CaV2Al20 (No. 227) by ML-r2SCAN meta-GGA -> bulk modulus 96 GPa
Ho2OS2 (Immm) by ML-r2SCAN meta-GGA (remark: without LO-TO splitting) -> highest zone-center phonon 521 cm⁻¹
K3ScTa3N8 (P-4), (110) surface by ML-r2SCAN meta-GGA -> work function 3.7 eV
Fe6Al13(121) surface (No. 87) by ML-DFT (PBEsol) -> surface energy 2.0 J/m²
SnPO3F (No. 14), indium dopant on a tin site (InSn) by ML-HSE06 hybrid DFT (remark: further charges may be stable) -> transition level above valence band (+1/0) 1.5 eV
Sr2SiSe4 (Pnma), Nd on Sr's site by ML-r2SCAN+rVV10 with HSE06 band edges (remark: further charges may be stable; 4f levels left out) -> transition level above valence band (+1/0) 2.7 eV
K3Tl(SeO4)2 (P-3m1) by ML-r2SCAN meta-GGA -> hole mass 2.8 m_e
ScB12 on GaN(10-10) by ML-r2SCAN meta-GGA -> interface energy 1.8 J/m²